Surrogate-model predictions

ML-estimated r²SCAN+rVV10 run on hexagonal Ta5N6 (0001) with a hexagonal Ti2GaC (0001) overlayer finished: work of separation = 2.71 J/m²
ML-estimated r²SCAN+rVV10 run on Pm-3m SrMg(100) on Fm-3m HfC(100) finished: work of separation = 1.69 J/m²
ML-estimated r²SCAN+rVV10 run on tetragonal InGaSb2 (001) [zincblende (100)] with an orthorhombic AuSn4 (010) overlayer (remark: this method failed a lab check: work of separation) finished: work of separation = 1.08 J/m²
ML-estimated r²SCAN+rVV10 run on Pm-3m LaSn3(110) on P6/mmm NbAu2(10-10) finished: work of separation = 3.27 J/m²
ML-estimated r²SCAN+rVV10 run on Al3Sc (111)/KTaO3 (110) (remark: this method failed a lab check: a work of adhesion's change between two substrates) finished: work of separation = 1.18 J/m²
ML-estimated r²SCAN+rVV10 run on Chevrel-phase Mo3Te4 (01-12) with a cubic BaNbO3 (110) overlayer finished: work of separation = 0.99 J/m²
ML-estimated r²SCAN+rVV10 run on cubic GaN (100) with a cubic BaMoO3 (100) overlayer (remark: this method failed a lab check: work of separation) finished: work of separation = 3.05 J/m²
ML-estimated r²SCAN+rVV10 run on antifluorite Rh2P (110) with a tetragonal Pd4S (100) overlayer finished: work of separation = 3.13 J/m²
ML-estimated r²SCAN+rVV10 run on tetragonal Hf3Si2 (100) with a hexagonal YGa2 (0001) overlayer finished: work of separation = 2.92 J/m²
ML-estimated r²SCAN+rVV10 run on Ni (001)/diamond-structured C (110) (remark: this method failed its lab check) finished: work of separation = 4.67 J/m²
ML-estimated r²SCAN+rVV10 run on orthorhombic MgB4 (101) with a cubic CdSe (110) overlayer finished: work of separation = 1.36 J/m²
ML-estimated r²SCAN+rVV10 run on tetragonal Hf3Te2 (001) with a cubic LaZn (110) overlayer finished: work of separation = 1.11 J/m²